# Neural-network predictions for real and hypothetical materials

ML-r²SCAN gives the MoAl5/Si(001) interface, with segregated H an interface energy of 1.13 J/m^2.
ML-r²SCAN gives the WIr/Si(110) interface, with segregated B an interface energy of 0.19 J/m^2.
ML-r²SCAN gives the ZrSi/InAlP2(110) interface an interface energy of 0.56 J/m^2.
ML-r²SCAN gives the W5Si3/Si(111) interface, with segregated Li an interface energy of 1.14 J/m^2.
ML-r²SCAN gives the TiB/AlGaN2(0001) interface an interface energy of -0.33 J/m^2.
ML-r²SCAN predicts that TiPt3 on AlP(110) has an interface energy of 0.57 J/m^2.
ML-r²SCAN predicts that YNi3 on AlGaAs2(110) has an interface energy of -0.08 J/m^2.
ML-r²SCAN predicts that the LaPt2/Ga2AsSb(001) interface has an interface energy of 0.08 J/m^2.
ML-r²SCAN gives the HfRh/BP(001) interface an interface energy of 0.67 J/m^2.
ML-r²SCAN gives the Ir/GaN(000-1) interface an interface energy of 1.53 J/m^2.
ML-r²SCAN gives the HfRu/CdS(0001) interface an interface energy of 0.28 J/m^2.
ML-r²SCAN predicts that the PtIn2/4H-SiC(0001) interface has an interface energy of 1.77 J/m^2.
ML-r²SCAN predicts that Ni2Ge on AlAs(001) has an interface energy of 1.15 J/m^2.
ML-r²SCAN predicts that TiGa3 on AlSb(110) has an interface energy of 1.12 J/m^2.
ML-r²SCAN predicts that the YIn/AlP(110) interface has an interface energy of -0.36 J/m^2.
ML-r²SCAN gives VRh3 on ZnO(000-1) an interface energy of 1.15 J/m^2.
ML-r²SCAN gives CuSe2 on GaAs(001) an interface energy of 0.19 J/m^2.
ML-r²SCAN predicts that Pd2Ga on GaN(10-10) has an interface energy of 1.72 J/m^2.
ML-r²SCAN gives Ni2P on BeTe(110) an interface energy of 1.14 J/m^2.
ML-r²SCAN gives the ScNi2Ga/AlN(000-1) interface an interface energy of 1.27 J/m^2.
ML-r²SCAN predicts that the Zr3Si2/InP(001) interface has an interface energy of -0.22 J/m^2.
ML-r²SCAN gives the NbSn2/CdTe(001) interface an interface energy of 0.77 J/m^2.
ML-r²SCAN gives PdCoO2 on Ga2AsSb(001) an interface energy of -2.06 J/m^2.
ML-r²SCAN predicts that RhO2 on AlGaAs2(110) has an interface energy of -5.16 J/m^2.